Approximate values: calculated results with some random noise added.

Question: For In_i diffusion in rutile titanium dioxide (P42/mnm, 3+ charge state) (remark: In r2SCAN a form with the displaced host atom further from the guest, or the host further rearranged, lies up to 0.5 eV below the lowest compact form), what is the Em (3D) in approximate r²SCAN? Answer: 0.61 eV.
For reference, the approximate PBE0 Eb (Mg_Hf′′ + Ta_Hf^{•} -> (Mg_Hf-Ta_Hf)′, isolated defects minus complex) for Mg on Hf's site next to Ta on Hf's site in HfO2 (Pca21) is 0.45 eV.
Within the approximate r²SCAN approximation, the Em (3D) for vacancy-mediated Zn diffusion on the Al sublattice in zinc-blende aluminum arsenide (F-43m, 4- charge state) (remark: The guest and the vacancy have formal charges of one sign, so they may repel, and be kept together only by the definition) takes the value 2.3 eV.
For Tc in Ta at 600 K, the ΔG_seg at grain boundaries expected from approximate r²SCAN is -0.18 eV.
For the solute-vacancy binding energy (positive = attractive) of Si migration by the vacancy mechanism in Ni (Fm-3m, fcc, on Ni's site, paired with a vacancy of Ni), approximate r²SCAN yields about 0.16 eV.
With exchange and correlation described by approximate r2SCAN+rVV10 with HSE06 band edges, the electron barrier from PbI2 into BN for monolayer BN stacked on monolayer PbI2 is 3.6 eV.
The (−1/0) CTL above the VBM that approximate r²SCAN assigns to the (v_Al + H_i) complex in cubic aluminum arsenide (remark: v_Al–H_i can rearrange into a lower defect) is about 0.63 eV.
